Estimated by a model fitted to DFT

HfZrO4 (space group Pc), C_O-Ge_Hf pair, an ordered alloy by ML-estimated HSE06 (remark: shallow levels aren't counted) → -2/-3 charge-state transition energy above the VBM 5.41 eV
hexagonal La2O3, Mo on La's site next to a vacancy of O by ML-HSE06 (remark: shallow levels aren't counted) → -3/-4 ionization level above the VBM 5.11 eV